monoclinic Ge1 S3 Sc1 Tl1 (P2$_1$/m) by ML-r2SCAN+rVV10 shifted to the HSE06 gap -> direct absorption edge (α = 1 μm⁻¹) 1.73 eV
monoclinic Ba1 Ge1 P2 (C2/c) by ML-r2SCAN+rVV10 shifted to the HSE06 gap -> direct absorption edge (α = 1 μm⁻¹) 1.91 eV
monoclinic Ca5 O6 Sn1 (C2/m) by ML-r2SCAN shifted to the HSE06 gap -> direct absorption edge (α = 1 μm⁻¹) 3.68 eV
orthorhombic Ba1 F4 Zn1 (Cmc2$_1$) by ML-r2SCAN shifted to the HSE06 gap -> direct absorption edge (α = 1 μm⁻¹) 8.15 eV
Mg2SSe (I-42d) by ML-r2SCAN+rVV10 shifted to the HSE06 gap -> direct absorption edge (α = 1 μm⁻¹) 4.12 eV
tetragonal Na6 O5 Zn2 (P4$_2$/mnm) by ML-r2SCAN shifted to the HSE06 gap -> direct absorption edge (α = 1 μm⁻¹) 2.89 eV
orthorhombic Ba3 S1 Se1 Te1 (Immm) by ML-r2SCAN+rVV10 shifted to the HSE06 gap -> direct absorption edge (α = 1 μm⁻¹) 2.77 eV
rhombohedral Cl3 In1 Sn1 (R-3) by ML-r2SCAN+rVV10 shifted to the HSE06 gap -> direct absorption edge (α = 1 μm⁻¹) 3.56 eV
monoclinic F48 Fe1 Rh8 Tl21 (Cc) by ML-r2SCAN+U shifted to the HSE06 gap -> direct absorption edge (α = 1 μm⁻¹) 2.24 eV
monoclinic N4 Si2 Ti1 (P2$_1$/m) by ML-r2SCAN shifted to the HSE06 gap -> direct absorption edge (α = 1 μm⁻¹) 3.49 eV
orthorhombic Na2 S4 Sb1 Y1 (Imma) by ML-r2SCAN shifted to the HSE06 gap -> direct absorption edge (α = 1 μm⁻¹) 2.84 eV
orthorhombic Ac1 Mo1 S3 (Imma) by ML-r2SCAN+U shifted to the HSE06 gap -> direct absorption edge (α = 1 μm⁻¹) 1.62 eV
rhombohedral N1 Na1 O3 (R-3c) by ML-r2SCAN shifted to the HSE06 gap -> direct absorption edge (α = 1 μm⁻¹) 5.80 eV
cubic ordered AlSb$_{0.75}$As$_{0.25}$ (P-43m) by ML-r2SCAN+rVV10 shifted to the HSE06 gap -> direct absorption edge (α = 1 μm⁻¹) 1.89 eV
rhombohedral ordered ZnSe$_{0.75}$S$_{0.25}$ (R3m) by ML-r2SCAN+rVV10 shifted to the HSE06 gap -> direct absorption edge (α = 1 μm⁻¹) 2.55 eV
orthorhombic Fe2 O9 W2 (Cmc2$_1$) by ML-r2SCAN+U shifted to the HSE06 gap -> direct absorption edge (α = 1 μm⁻¹) 3.47 eV
orthorhombic O1 S8 (Pca2$_1$) by ML-r2SCAN+rVV10 shifted to the HSE06 gap -> direct absorption edge (α = 1 μm⁻¹) 3.29 eV
triclinic Cl14 Cu2 Pb1 Pt2 (P-1) by ML-r2SCAN+rVV10 shifted to the HSE06 gap -> direct absorption edge (α = 1 μm⁻¹) 2.28 eV
orthorhombic ordered Na$_{0.5}$Li$_{1.5}$SnTe$_2$ (Pnma) by ML-r2SCAN+rVV10 shifted to the HSE06 gap -> direct absorption edge (α = 1 μm⁻¹) 1.69 eV
cubic Eu4 O12 Si3 (I-43d) by ML-r2SCAN shifted to the HSE06 gap + spin-orbit coupling -> direct absorption edge (α = 1 μm⁻¹) 2.79 eV
KGeSbTe3 (P21/m) by ML-r2SCAN+rVV10 shifted to the HSE06 gap -> direct absorption edge (α = 1 μm⁻¹) 1.24 eV
tetragonal Li10 O13 Pb3 Zr1 (I4mm) by ML-r2SCAN shifted to the HSE06 gap -> direct absorption edge (α = 1 μm⁻¹) 3.47 eV
triclinic As10 Bi2 N2 Zn1 (P1) by ML-r2SCAN shifted to the HSE06 gap + spin-orbit coupling -> direct absorption edge (α = 1 μm⁻¹) 0.88 eV
triclinic Bi1 Ca9 Cl1 Cu1 H16 O8 (P-1) by ML-r2SCAN+rVV10 shifted to the HSE06 gap -> direct absorption edge (α = 1 μm⁻¹) 3.06 eV